Surrogate-model predictions

I41/amd Mo2N(100) on Pnma ThSe2(001) | surrogate r²SCAN+rVV10 (remark: this method failed a lab check: work of separation) | work of separation W_sep: 1.93 J m-2
rhombohedral RbYS₂(10-14) on orthorhombic Ag₅SbS₄(010) | surrogate r²SCAN+rVV10 | work of separation W_sep: 0.7 J m-2
cubic Ni₃Si(110) on tetragonal CuGaTe₂(110) | surrogate r²SCAN+rVV10 (remark: this method failed a lab check: work of separation) | work of separation W_sep: 2.5 J m-2
orthorhombic BaPd(010) on tetragonal Hf₃Si₂(100) | surrogate r²SCAN+rVV10 | work of separation W_sep: 1.79 J m-2
Pm-3m Pd3Sn(111) on P63/mmc InGaO3(0001) | surrogate r²SCAN+rVV10 (remark: this method failed a lab check: work of separation) | work of separation W_sep: 1.18 J m-2
tetragonal Ir₃Si(101) on cubic HfMo₂(111) | surrogate r²SCAN+rVV10 | work of separation W_sep: 6.35 J m-2
cubic YNi₂(100) on hexagonal TiSe(10-10) | surrogate r²SCAN+rVV10 | work of separation W_sep: 2.13 J m-2
rhombohedral SbI₃(0001) on rhombohedral RbSmS₂(0001) | surrogate r²SCAN+rVV10 | work of separation W_sep: 0.25 J m-2
monoclinic Cu₂SiS₃(010) on orthorhombic Sr₂GeSe₄(100) | surrogate r²SCAN+rVV10 | work of separation W_sep: 0.79 J m-2
cubic RuAl(110) on tetragonal KInTe₂(110) | surrogate r²SCAN+rVV10 (remark: this method failed a lab check: work of separation) | work of separation W_sep: 1.68 J m-2
cubic LaZn(110) on cubic LuS(100) | surrogate r²SCAN+rVV10 | work of separation W_sep: 1.27 J m-2
cubic Ir(110) on cubic LiTl(100) | surrogate r²SCAN+rVV10 | work of separation W_sep: 3.27 J m-2
Cmcm BaPd(111) on Fm-3m Pd(110) | surrogate r²SCAN+rVV10 | work of separation W_sep: 2.84 J m-2
hexagonal TiB₂(10-11) on trigonal MgI₂(0001) | surrogate r²SCAN+rVV10 (remark: this method failed a lab check: work of separation) | work of separation W_sep: 0.33 J m-2
orthorhombic YGe(111) on hexagonal Pt₂B(0001) | surrogate r²SCAN+rVV10 | work of separation W_sep: 3.13 J m-2
cubic Ti₃AlC(100) on cubic HoTe(100) | surrogate r²SCAN+rVV10 | work of separation W_sep: 2.25 J m-2